Neural-network predictions for real and hypothetical materials (not simulated directly):

According to ML-r2SCAN+rVV10 with HSE06 band edges, Sc_{Bi} in Bi1 Sb1 Te3 (#10) (growth conditions giving the lowest defect formation energy) (remark: further charges may be stable) has a defect formation energy at mid-gap of 0.13 eV.

According to ML-r2SCAN meta-GGA, the (110) Ca1 Hf1 O2 surface (#123) has an electron work function of 2.36 eV.